Crystal; Space group; System; Method; Remark; Result
amorphous P-As-S (23 at.% As and 17 at.% S, balance P); -; -; an ML model of a learned potential; -; density 3.0 g/cm³
Nb2NiB3; Fmmm; -; ML-DFT-PBEsol; -; G-modulus 199 GPa
CdNi in contact with ZrO2; -; -; ML-DFT (r2SCAN); a learned potential made the glass; unrelaxed work of adhesion 0.7 J/m^2
tetragonal In2MgSiN4(100) surface; #134; -; ML-DFT (r2SCAN); -; ionisation energy 4.8 eV
Si0.78125Ge0.21875/Al0.375Ga0.625As heterojunction, (001) orientation, at the in-plane lattice constant of GaAs; -; -; ML-HSE06 + SOC; this method failed a lab check; valence-band edge of Si0.78125Ge0.21875 above that of Al0.375Ga0.625As 0.2 eV
Sb (0001)/1L-MoSi2N4; -; -; ML-r2SCAN+rVV10 with HSE06 band edges; this method failed a lab check; n-type barrier height 0.6 eV
tetragonal Cd2TeSe(112) surface; #115; from the bulk band edges; ML-hybrid DFT (HSE06); -; ionisation energy 5.9 eV
tetragonal Cd3Mg2SeS4; #119; -; ML-r2SCAN+rVV10; without LO-TO splitting; maximum zone-center phonon frequency (no LO-TO splitting) 362 cm⁻¹